amorphous arsenic-tellurium-selenium (38 at.% As, 31 at.% Te and 31 at.% Se); an ML model of a learned potential; density 4.83 g/cm³
Rh7Pt5 [Cmmm]; ML-r2SCAN; plasma frequency 7.32 eV
Immm LiC (011)/P-4m2 CdZnTe2 (100) [zincblende (110)] interface; ML-r²SCAN+rVV10 with HSE06 band edges; valence offset (film less substrate) -2.36 eV
ThCu2As2 [Pnma, No. 62], (101) surface; ML-r2SCAN; adsorption energy of S by r2SCAN -1.88 eV